LiFe3Mo2O8 (C2/m) | ML-r²SCAN+U | G-modulus: 59 GPa
Ir3Ge7-type Mo3Sb7 | ML-r2SCAN | G-modulus: 51 GPa